# Machine-learning estimates for materials that may not exist (not first-principles results)

When CdBa2Si4B2O14 (I-42m, #121) is calculated with ML-DFT (r2SCAN), the electron mass (in the ab plane) is 0.55 m_e.
We ran ML-DFT (r2SCAN) on Sr4MgAlH8Br5 (Pbcm) and found that its electronic polarisability is 36.4 Å³ per formula unit.
We ran ML-r²SCAN+rVV10 on HfAlInO5 (P-1, #2) and found that its density is 7.02 g/cm³.
When MoCoIr2 (Pmmm) is calculated with ML-DFT (r2SCAN), the volume is 13.7 Å³/atom.
We ran ML-DFT (r2SCAN) on AlSc2Y3O9 (P6_3/mmc, #194) and found that its electron mass (along c) is 1.03 m_e.
We ran ML-DFT (r2SCAN) on TmIn3Zn4Ba2 (P-4m2, #115) and found that its reflectance (633 nm) is 56.0 %.
We ran ML-r²SCAN+rVV10 shifted to the HSE06 gap on PuNaCl5 (C2/c, #15) and found that its efficiency of an ideal solar cell 0.5 μm thick by direct absorption is 7.9 %.
We ran ML-r²SCAN + SOC on Hg3Te3SO12 (P-1) and found that its r2SCAN gap with the coupling is 2.78 eV.
We ran ML-DFT (r2SCAN) on Ru2SmMg3O9 (P6_3/mmc, #194) and found that its hole mass (in the ab plane) is 6.6 m_e.
We ran ML-r²SCAN+rVV10 on CsGe6Ta24Te24 (Pmm2, #25) and found that its states at Fermi level is 0.152 per eV per atom.
When La2In5Al3 (Ibam) is calculated with ML-DFT (r2SCAN), the daylight through a 10 nm film is 17.0 %.
When AgRhSr2 (P2_1/m, #11) is calculated with ML-DFT (r2SCAN) (remark: probably metallic, and in good metals electrons carry most of the heat), the minimum lattice thermal conductivity is 0.414 W/(m K).